Q: What does ML-r2SCAN give for orthorhombic NbZnIrAl in Pmc2₁, orthorhombic?
A: The width of hyperbolic range is 0.000 eV.

Task: estimate the ML-r2SCAN result for orthorhombic Sr₇Mg₄Ag₃Pd₇Pb₁₄ in Cmcm, orthorhombic.
Answer: width of hyperbolic range 0.000 eV

Q: What does ML-r2SCAN give for tetragonal ZrRhAuP₂ in I-4m2, tetragonal?
A: The width of hyperbolic range is 0.000 eV.

Task: estimate the ML-r2SCAN result for Au3Zn2Ru2 in C2/m.
Answer: width of hyperbolic range 0.000 eV

Task: estimate the ML-r2SCAN result for tetragonal ScIn in I4/mmm, tetragonal.
Answer: width of hyperbolic range 0.000 eV

Task: estimate the ML-r2SCAN result for Ba4Sr4InSi6Ni8P3 in Cmmm.
Answer: width of hyperbolic range 0.008 eV

Task: estimate the ML-r2SCAN result for orthorhombic VGa₂Ge₃ in Cmc2₁, orthorhombic.
Answer: width of hyperbolic range 0.000 eV

Task: estimate the ML-r2SCAN result for monoclinic Pm₄₇Dy₁₆Mn in Cm, monoclinic.
Answer: width of hyperbolic range 0.000 eV